Estimated by a model fitted to DFT

GeO2 [P42/mnm], Co migration by the interstitial mechanism, rutile, charge +2 by ML-predicted r2SCAN meta-GGA => migration barrier 0.42 eV
zinc telluride [F-43m], diffusion of zinc-site yttrium via zinc vacancies, zinc-blende, -1 charge state by ML-HSE06 hybrid DFT => migration barrier 1.52 eV
hafnium(IV) oxide [Pca21], interstitial tellurium diffusion, polar orthorhombic, +2 charge state by estimated r2SCAN meta-GGA => migration barrier 1.6 eV
Sc2O3 [Ia-3], Mn migration by the interstitial mechanism, bixbyite, charge 0 by ML-estimated HSE06 hybrid DFT => migration barrier 0.75 eV
beryllium monoxide [P63mc], diffusion of beryllium-site titanium via beryllium vacancies, wurtzite, neutral by ML-r2SCAN meta-GGA => migration barrier 2.4 eV
carborundum [F-43m], diffusion of silicon-site hafnium via silicon vacancies, 3C, -2 charge state by estimated r2SCAN meta-GGA => migration barrier 3.98 eV
tin(II) oxide [P4/nmm], interstitial sulfur diffusion, tetragonal, +2 charge state by ML-r2SCAN meta-GGA => migration barrier 1.13 eV
ZnSe [F-43m], Be migration by the interstitial mechanism, zinc-blende, charge +2 by estimated HSE06 hybrid DFT => migration barrier 0.71 eV
gallium mononitride [P63mc], diffusion of gallium-site tantalum via gallium vacancies, wurtzite, -1 charge state by ML-predicted r2SCAN meta-GGA => migration barrier 2.66 eV
yttrium oxide fluoride [R-3m], interstitial zirconium diffusion, rhombohedral, +1 charge state by ML-predicted r2SCAN meta-GGA => migration barrier 2.09 eV
aluminium arsenide [F-43m], interstitial carbon diffusion, zinc-blende, +2 charge state by ML-r2SCAN meta-GGA => migration barrier 0.9 eV
ZrSiO4 [I41/amd], Sn migration by the interstitial mechanism, zircon-type, charge +4 by surrogate r2SCAN meta-GGA => migration barrier 1.21 eV
boron monoarsenide [F-43m], interstitial vanadium diffusion, zinc-blende, +3 charge state by ML-r2SCAN meta-GGA => migration barrier 2.39 eV
gallium monoarsenide [F-43m], interstitial hafnium diffusion, zinc-blende, +1 charge state by estimated HSE06 hybrid DFT => migration barrier 1.87 eV
nickel disilicide [Fm-3m], diffusion of nickel-site silver via nickel vacancies, fluorite-type by surrogate r2SCAN meta-GGA => migration barrier 3.39 eV
yttrium sesquioxide [Ia-3], interstitial hafnium diffusion, bixbyite, neutral by ML-estimated r2SCAN meta-GGA => migration barrier 1.74 eV
elemental silicon [Fd-3m], diffusion of silicon-site niobium via silicon vacancies, diamond-cubic, neutral by ML-estimated r2SCAN meta-GGA => migration barrier 2.08 eV
gallium monophosphide [F-43m], interstitial nickel diffusion, zinc-blende, +1 charge state by ML-estimated r2SCAN meta-GGA => migration barrier 0.41 eV
calcium difluoride [Fm-3m], interstitial hafnium diffusion, fluorite-type, +4 charge state by estimated r2SCAN meta-GGA => migration barrier 2.86 eV
germanium [Fd-3m], diffusion of germanium-site molybdenum via germanium vacancies, diamond-cubic, +2 charge state by estimated r2SCAN meta-GGA => migration barrier 1.49 eV
elemental ruthenium [P63/mmc], diffusion of ruthenium-site fluorine via ruthenium vacancies, hcp by ML-estimated r2SCAN meta-GGA => migration barrier 1.52 eV
aluminum(III) oxide [C2/m], interstitial chromium diffusion, θ-phase, +2 charge state by estimated HSE06 hybrid DFT => migration barrier 0.73 eV
TiO2 [I41/amd], Y migration by the vacancy mechanism, anatase, on Ti's site, paired with a vacancy of Ti, charge -5 by surrogate r2SCAN meta-GGA => migration barrier 2.23 eV
zirconium(IV) oxide [P21/c], interstitial nitrogen diffusion, monoclinic, -1 charge state by ML-predicted r2SCAN meta-GGA => migration barrier 1.94 eV